Neural-network predictions for known or invented materials (not calculations)

Q: What does ML-DFT-r2SCAN give for the ytterbium rubidium oxide YbRbO$_2$ (space group R$\bar{3}$m)?
A: The B$_0$ is 93 GPa.

Task: estimate the ML-DFT-r2SCAN result for the yttrium copper phosphide Y$_2$Cu$_4$P$_5$ (space group P3m1).
Answer: plasma energy ħω_p 3.7 eV

Q: What does ML-r2SCAN with HSE06's shift give for glassy (Sc$_2$O$_3$)$_{0.724}$(BaO)$_{0.276}$ (remark: a learned potential made the glass; this method failed a lab check)?
A: The estimated Tauc gap is 5.3 eV.

Task: estimate the ML-DFT-r2SCAN result for Ca2Cu3Si (space group P63/mmc).
Answer: electron-phonon resistivity at 300 K 21 micro-ohm cm

Task: estimate the ML-DFT-r2SCAN result for the (1 0 1) surface plane of AlB$_3$Sb$_4$ (space group I$\bar{4}$2m).
Answer: ionisation energy 4.7 eV

Q: What does ML-DFT-r2SCAN give for the (0 1 0) surface plane of tin hafnium oxide SnHfO$_4$ (space group Cmmm)?
A: The surface energy σ is 1.3 J/m2.

Q: What does ML-r2SCAN+rVV10 give for a rhombohedral KNdTe$_2$(10$\bar{1}$4)/cubic ErAuSn(100) stack (remark: this method failed a lab check)?
A: The work of separation per unit area is 1.0 J/m2.

Q: What does ML-DFT-r2SCAN give for MgTa2Be2B2O11 (space group C2)?
A: The hole effective mass m$_p$* is 3.1 m₀.

Q: What does ML-r2SCAN+U+rVV10 give for Co5SiO12 (space group P-1)?
A: The electron band mass is 11 m₀.

Task: estimate the ML-r2SCAN+rVV10 with HSE06 band edges result for Pnna BiTaO4(010) on R-3 Y6WO12(01-12), fit 2.
Answer: E$_v$(BiTaO$_4$) - E$_v$(Y$_6$WO$_{12}$) 0.2 eV

Q: What does ML-DFT-r2SCAN give for RhTi on a HfO$_2$ substrate (remark: a learned potential made the glass; this method failed a lab check)?
A: The WF_eff is 3.8 eV.

Task: estimate the ML-r2SCAN+rVV10 with HSE06 band edges result for the bcc Mo(111)/trigonal SrMg$_2$Sb$_2$(0001) interface (remark: this method failed a lab check).
Answer: electron injection barrier 0.3 eV

Task: estimate the ML model of a dielectric-dependent hybrid + SOC result for β-(Al$_{0.375}$Ga$_{0.625}$)$_2$O$_3$/β-AlIn$_{0.5}$Ga$_{0.5}$O$_3$, coherently strained to (010)-oriented β-Ga$_2$O$_3$ (remark: this method failed a lab check).
Answer: E$_c$(β-AlIn$_{0.5}$Ga$_{0.5}$O$_3$) - E$_c$(β-Al$_{0.75}$Ga$_{1.25}$O$_3$) -0.7 eV

Task: estimate the ML-r2SCAN+rVV10 result for the neutral V$_{\mathrm{B}}$ defect in Eu$_3$B$_2$S$_6$ (space group C2/c) (in the boron-rich limit).
Answer: E$_{form}$ 1.8 eV

Q: What does ML-r2SCAN+rVV10 give for ML PdS$_2$ on a ZrSiSe electrode?
A: The rigid work of separation is 0.3 J/m2.

Task: estimate the ML-DFT-r2SCAN result for Ag$_3$TaTe$_2$Se$_2$ (space group Cmm2) (absolute temperature 300 K).
Answer: phonon thermal conductivity of the isotopically pure crystal 1.6 W m⁻¹ K⁻¹

Q: What does ML-DFT-r2SCAN give for the (01$\bar{1}$5) surface plane of Ba$_3$Te$_2$O$_8$ (space group R$\bar{3}$m)?
A: The ionisation energy is 5.4 eV.

Q: What does ML-HSE06 + SOC give for InGaAs (In fraction 0.875)/In$_{0.5}$Al$_{0.25}$Ga$_{0.25}$As$_{0.5625}$Sb$_{0.4375}$, coherently strained to (001)-oriented InAs (remark: this method failed a lab check)?
A: The E$_c$(In$_{0.5}$Al$_{0.25}$Ga$_{0.25}$As$_{0.5625}$Sb$_{0.4375}$) - E$_c$(In$_{0.875}$Ga$_{0.125}$As) is 0.6 eV.

Task: estimate the ML-r2SCANh result for Hf$_7$Mg$_2$SnRh$_2$O$_{21}$ (space group P$\bar{6}$2m).
Answer: estimated VBM–CBM gap 3.2 eV

Q: What does ML-DFT-HSE06 give for monoclinic MgZnYAlS5 (space group Pm)?
A: The estimated VBM–CBM gap is 2.4 eV.

Q: What does ML-r2SCAN+rVV10 give for La$_{14}$Al$_4$SbO$_4$ (space group P4/mmm)?
A: The E$_{form}$ is -1.4 eV atom⁻¹.

Q: What does ML-DFT-r2SCAN give for melt-quenched amorphous Co$_{75}$Fe$_6$B$_{19}$ (at.%) (remark: a learned potential made the glass)?
A: The mass density ρ$_m$ is 8.3 g/cm3.

Task: estimate the ML-HSE06 + SOC result for InGaAs (In fraction 0.9375)/InAlAs (In fraction 0.3125), coherently strained to (110)-oriented AlSb (remark: this method failed a lab check).
Answer: E$_c$(In$_{0.3125}$Al$_{0.6875}$As) - E$_c$(In$_{0.9375}$Ga$_{0.0625}$As) 0.7 eV

Q: What does ML-DFT-r2SCAN give for KSb2S3 (space group R-3m) (at 300 K)?
A: The phonon thermal conductivity of the isotopically pure crystal is 0.9 W m⁻¹ K⁻¹.